A fitted model's guesses for real and hypothetical materials (not simulated directly):

At the ML-r2SCAN meta-GGA level, Sr2OCl2 (space group Ibam, No. 72) shows an electronic part of the relative permittivity at the r²SCAN level of 3.0.